Machine-learning estimates, not calculations

At the estimated r²SCAN+rVV10 level, the Ti2AlN(0001) [P6_3/mmc]/Tm(10-10) [P6_3/mmc] interface shows a separation work of 3.17 J m-2.
At the estimated r²SCAN+rVV10 level, I4/mmm In(110) on P63/mmc Ru(0001) shows a separation work of 2.87 J m-2.
At the estimated r²SCAN+rVV10 level, R-3m Bi(01-12) on Fm-3m TbAs(100) shows a separation work of 0.65 J m-2.
At the estimated r²SCAN+rVV10 level, the TiRe(111) [Pm-3m]/Nb(100) [Im-3m] interface shows a separation work of 5.59 J m-2.
According to estimated r²SCAN+rVV10, the PtCoO2(01-12) [R-3m]/BaAg5(10-10) [P6/mmm] interface has a separation work of 1.88 J m-2.
At the estimated r²SCAN+rVV10 level, I4/mmm TiAl3(112) on Cmcm YSi(001) shows a separation work of 1.96 J m-2.
At the estimated r²SCAN+rVV10 level, the YSi2(103) [I4_1/amd]/ZrC(100) [Fm-3m] interface shows a separation work of 1.97 J m-2.
At the estimated r²SCAN+rVV10 level, a film of Ag(111) on NbN(110) (remark: this method has passed no lab check, and failed one on pairs that react) shows an ideal work of separation (W_sep) of 2.39 J m-2.
According to estimated r²SCAN+rVV10, the Sc3InN(110) [Pm-3m]/Sr3SnO(110) [Pm-3m] interface has a separation work of 1.28 J m-2.
At the estimated r²SCAN+rVV10 level, the ZrB2(10-11) [P6/mmm]/WP2(010) [Cmc2_1] interface shows a separation work of 2.11 J m-2.
According to estimated r²SCAN+rVV10, the Li3Sb(111) [Fm-3m]/InSe(0001) [R3m] interface has a separation work of 0.42 J m-2.
According to estimated r²SCAN+rVV10, C2/m CuAl(10-1) on C2/c Al2Ge2O7(100) (remark: this method failed a lab check: work of separation) has a separation work of 1.87 J m-2.
According to estimated r²SCAN+rVV10, Fm-3m Xe(111) on C2/c BiO2(100) has a separation work of 0.14 J m-2.
According to estimated r²SCAN+rVV10, the YH2(111) [Fm-3m]/RbNdS2(10-11) [R-3m] interface (remark: this method failed a lab check: work of separation) has a separation work of 0.49 J m-2.
According to estimated r²SCAN+rVV10, the MoO2(100) [P4_2/mnm]/Pt2Si(100) [I4/mmm] interface has a separation work of 1.09 J m-2.
According to estimated r²SCAN+rVV10, P6/mmm ScB2(11-20) on Fm-3m Ir(110) has a separation work of 4.84 J m-2.
According to estimated r²SCAN+rVV10, the ZrN(100) [Fm-3m]/BiScO3(010) [Cc] interface (remark: this method failed a lab check: work of separation) has a separation work of 2.49 J m-2.
According to estimated r²SCAN+rVV10, the Mo(100) [Im-3m]/Pr2O3(110) [Ia-3] interface (remark: this method failed a lab check: work of separation) has a separation work of 1.94 J m-2.
According to estimated r²SCAN+rVV10, the Ta2Ni(110) [I4/mcm]/Al2O3(100) [C2/m] interface (remark: this method failed a lab check: work of separation) has a separation work of 1.34 J m-2.
At the estimated r²SCAN+rVV10 level, the ZrS(001) [P4/nmm]/IrO2(110) [P4_2/mnm] interface shows a separation work of 2.36 J m-2.
At the estimated r²SCAN+rVV10 level, the OsP2(010) [Pnnm]/InF3(10-14) [R-3c] interface shows a separation work of 1.36 J m-2.
According to estimated r²SCAN+rVV10, F-43m BeTe(110) on I-42d ZnSiAs2(101) has a separation work of 0.57 J m-2.
At the estimated r²SCAN+rVV10 level, the YPt3(110) [Pm-3m]/CdGeAs2(110) [I-42d] interface (remark: this method failed a lab check: work of separation) shows a separation work of 3.05 J m-2.
According to estimated r²SCAN+rVV10, the RhTe(10-10) [P6_3/mmc]/LaOCl(001) [P4/nmm] interface (remark: this method failed a lab check: work of separation) has a separation work of 0.21 J m-2.
According to estimated r²SCAN+rVV10, the Al(111) [Fm-3m]/LaInO3(110) [Pnma] interface (remark: this method failed a lab check: work of separation) has a separation work of 1.66 J m-2.
At the estimated r²SCAN+rVV10 level, the YNiBi(100) [F-43m]/KO(010) [Cmce] interface shows a separation work of 1.88 J m-2.
At the estimated r²SCAN+rVV10 level, a film of Li(110) on ZrC(001) (remark: this method has passed no lab check, and failed one on pairs that react) shows an ideal work of separation (W_sep) of 1.6 J m-2.
At the estimated r²SCAN+rVV10 level, the HfIr3(100) [Pm-3m]/Te(10-10) [P3_121] interface (remark: this method failed a lab check: work of separation) shows a separation work of 3.36 J m-2.
According to estimated r²SCAN+rVV10, the CaSO4(100) [Cmcm]/ZnAl2S4(111) [Fd-3m] interface has a separation work of 0.71 J m-2.
According to estimated r²SCAN+rVV10, P63/mmc C(0001) on P-3m1 PdTe2(0001) has a separation work of 0.32 J m-2.
According to estimated r²SCAN+rVV10, Pnma SrNbO3(010) on Pm-3m Ti3InN(100) has a separation work of 4.22 J m-2.
According to estimated r²SCAN+rVV10, the LaAlO3(10-14) [R-3c]/ZnGeN2(010) [Pna2_1] interface has a separation work of 1.69 J m-2.